# Surrogate-model predictions for known or invented materials (not simulated directly)

Calculations on Os(0001) on SrMoO4(112) (scheelite structure) with ML-r2SCAN+rVV10 with HSE06 band edges yield an n-type SBH of 1.23 eV. Calculations on Al(111) bonded to antifluorite-type Na₂O(111) with ML-r2SCAN+rVV10 with HSE06 band edges yield an n-type SBH of 2.10 eV. With ML-r2SCAN+rVV10 with HSE06 band edges, we obtain for Ta(110) bonded to orthorhombic perovskite-type CaTiO₃(001) an n-type SBH of -0.01 eV. Calculations on Cu3Au(111) on LiGaO2(100) (β-NaFeO2 structure) with ML-r2SCAN+rVV10 with HSE06 band edges yield an n-type SBH of 2.05 eV. With ML-r2SCAN+rVV10 with HSE06 band edges, we obtain for RuAl(110) bonded to orthorhombic perovskite-type NaTaO₃(120) an n-type SBH of 0.32 eV. Calculations on K(110) bonded to orthorhombic perovskite-type LaInO₃(001) with ML-r2SCAN+rVV10 with HSE06 band edges yield an n-type SBH of 0.85 eV. Calculations on Al(001) on SrHfO3(001) (orthorhombic perovskite structure) with ML-r2SCAN+rVV10 with HSE06 band edges yield an n-type SBH of 1.30 eV. Calculations on Pt3Sn(111) on BeAl2O4(101) (olivine structure) with ML-r2SCAN+rVV10 with HSE06 band edges yield an n-type SBH of 5.13 eV. With ML-r2SCAN+rVV10 with HSE06 band edges, we obtain for Nb(110) bonded to A-type sesquioxide-type La₂O₃(0001) an n-type SBH of 1.08 eV. With ML-r2SCAN+rVV10 with HSE06 band edges, we obtain for TiN(001) bonded to monoclinic tungsten trioxide-type WO₃(010) an n-type SBH of -0.10 eV. With ML-r2SCAN+rVV10 with HSE06 band edges, we obtain for La(111) bonded to spinel-type ZnAl₂O₄(001) an n-type SBH of 1.37 eV. Calculations on Pd(111) bonded to scheelite-type BaWO₄(001) with ML-r2SCAN+rVV10 with HSE06 band edges yield an n-type SBH of 2.66 eV. With ML-r2SCAN+rVV10 with HSE06 band edges, we obtain for Al₃Sc(111) bonded to X2 oxyorthosilicate-type Y₂SiO₅(001) an n-type SBH of 2.57 eV. With ML-r2SCAN+rVV10 with HSE06 band edges, we obtain for Cu(111) bonded to orthorhombic perovskite-type CaZrO₃(001) an n-type SBH of 1.91 eV. Calculations on Ni(001) on AlF3(10−10) (rhombohedral trifluoride structure) with ML-r2SCAN+rVV10 with HSE06 band edges yield an n-type SBH of 2.70 eV. With ML-r2SCAN+rVV10 with HSE06 band edges, we obtain for CuZn(110) bonded to wurtzite-type AlN(101̄0) an n-type SBH of 3.08 eV.